tetragonal Ti2NbCo (P4/mmm) / ML-r²SCAN / ρ(300 K): 25.5 micro-ohm cm
NbMn3 (Pm-3m) / ML-r²SCAN / ρ(300 K): 32.7 micro-ohm cm
rhombohedral AgGeAsS (R3m) / ML-PBEsol+SOC / ρ(300 K): 66 micro-ohm cm
orthorhombic Ba2ZrSi2 (Ibam) / ML-r²SCAN / ρ(300 K): 115 micro-ohm cm
Ta7Si (Pmma) / ML-r²SCAN / ρ(300 K): 81 micro-ohm cm
tetragonal SrAu2Ga2 (P4/nmm) / ML-r²SCAN / ρ(300 K): 31.0 micro-ohm cm
orthorhombic ZrNi2Ir (Pmmn) / ML-PBEsol+SOC / ρ(300 K): 35.3 micro-ohm cm
tetragonal YZn2Mn2 (I4/mmm) / ML-r²SCAN / ρ(300 K): 46.4 micro-ohm cm
tetragonal Mg2PdIn8 (P4/mmm) / ML-r²SCAN / ρ(300 K): 15.9 micro-ohm cm
cubic Mg6As16Ge7 (Fm-3m) / ML-r²SCAN / ρ(300 K): 95 micro-ohm cm
CaTaN2 (R-3m) / ML-r²SCAN / ρ(300 K): 52 micro-ohm cm
monoclinic Zr2AuP (P21/m) / ML-r²SCAN / ρ(300 K): 39.6 micro-ohm cm
tetragonal RbCu4PoSe6 (P4mm) / ML-r²SCAN / ρ(300 K): 83 micro-ohm cm
YbCu2Si2 (I4/mmm) / ML-r²SCAN / ρ(300 K): 8.1 micro-ohm cm
orthorhombic SrMg2Au3 (Cmcm) / ML-r²SCAN / ρ(300 K): 21.3 micro-ohm cm
tetragonal Mn3In4Si4Mo3P4 (I4/m) / ML-r²SCAN / ρ(300 K): 102 micro-ohm cm
Y6AlSe3S2 (C2/m) / ML-r²SCAN / ρ(300 K): 34.4 micro-ohm cm
orthorhombic GdNiSn (Pnma) / ML-r²SCAN / ρ(300 K): 50 micro-ohm cm
Nb5GaGe6C2 (R3c) / ML-r²SCAN / ρ(300 K): 61 micro-ohm cm
monoclinic CrV2Te6 (C2/m) / ML-r²SCAN / ρ(300 K): 132 micro-ohm cm
YGa2Ge (P4/mmm) / ML-r²SCAN / ρ(300 K): 17.5 micro-ohm cm
hexagonal ZrHfGe (P-62m) / ML-r²SCAN / ρ(300 K): 30.3 micro-ohm cm
orthorhombic Nb7Pt4C4 (Immm) / ML-r²SCAN / ρ(300 K): 64 micro-ohm cm
CaTiSi (P-62m) / ML-r²SCAN / ρ(300 K): 131 micro-ohm cm
Y5PdS5 (C2/m) / ML-PBEsol / ρ(300 K): 60 micro-ohm cm
ErGa5Co3Ir (Fmm2) / ML-r²SCAN / ρ(300 K): 53 micro-ohm cm
tetragonal NaRhSi (P4/nmm) / ML-PBEsol+SOC / ρ(300 K): 24.3 micro-ohm cm
rhombohedral VFe3Co4 (R-3m) / ML-r²SCAN / ρ(300 K): 19.6 micro-ohm cm
tetragonal RhIr3P2 (I41md) / ML-PBEsol / ρ(300 K): 13.3 micro-ohm cm
cubic VOsIrZn (F-43m) / ML-r²SCAN / ρ(300 K): 24.7 micro-ohm cm
Cu3Bi4As8Pd3Rh3 (C2) / ML-r²SCAN / ρ(300 K): 65 micro-ohm cm
tetragonal BaLaCo4P4 (P4/mmm) / ML-r²SCAN / ρ(300 K): 31.2 micro-ohm cm